Al2SiO5(001) (andalusite type) covered by V(110) was studied in ML-r²SCAN+rVV10 with HSE06 band edges, where its φBn equals 2.91 eV. Ta2O5(111) (B-type pentoxide type) covered by Nb(110) was studied in ML-r²SCAN+rVV10 with HSE06 band edges, where its φBn equals 0.66 eV. Nb2O5(111) (B-type pentoxide type) covered by Tl(0001) was studied in ML-r²SCAN+rVV10 with HSE06 band edges, where its φBn equals 0.50 eV. Within ML-r²SCAN+rVV10 with HSE06 band edges, La2SiO5(−101) (X1 oxyorthosilicate type) covered by Al3Sc(111) is found to have a φBn of 2.14 eV. BeO(11−20) (wurtzite type) covered by Li(110) was studied in ML-r²SCAN+rVV10 with HSE06 band edges, where its φBn equals 3.63 eV. MgF2(110) (rutile type) covered by Ir(111) was studied in ML-r²SCAN+rVV10 with HSE06 band edges, where its φBn equals 3.59 eV. BaO-terminated BaTiO3(001) (cubic perovskite type) covered by Pt(111) was studied in ML-r²SCAN+rVV10 with HSE06 band edges, where its φBn equals 2.60 eV. Within ML-r²SCAN+rVV10 with HSE06 band edges, GaN(11−20) (wurtzite type) covered by Zn(0001) is found to have a φBn of 1.09 eV. CuAu(101) on CaO(001) (rock salt structure) was studied in ML-r²SCAN+rVV10 with HSE06 band edges, where its φBn equals 3.16 eV. Bi2O3(010) (bismite type) covered by Pd(001) was studied in ML-r²SCAN+rVV10 with HSE06 band edges, where its φBn equals 1.64 eV. Within ML-r²SCAN+rVV10 with HSE06 band edges, YF3(001) (β-YF3 type) covered by Pt(001) is found to have a φBn of 5.38 eV. NaCl(001) (rock salt type) covered by Ir(001) was studied in ML-r²SCAN+rVV10 with HSE06 band edges, where its φBn equals 3.17 eV. NaF(110) (rock salt type) covered by Os(0001) was studied in ML-r²SCAN+rVV10 with HSE06 band edges, where its φBn equals 3.76 eV. Sr-terminated SrSnO3(010) (orthorhombic perovskite type) covered by Ir(001) was studied in ML-r²SCAN+rVV10 with HSE06 band edges, where its φBn equals 0.65 eV. Within ML-r²SCAN+rVV10 with HSE06 band edges, Ru(0001) on ThO2(110) (fluorite structure) is found to have a φBn of 3.11 eV. CaF2(110) (fluorite type) covered by Rh(111) was studied in ML-r²SCAN+rVV10 with HSE06 band edges, where its φBn equals 4.77 eV.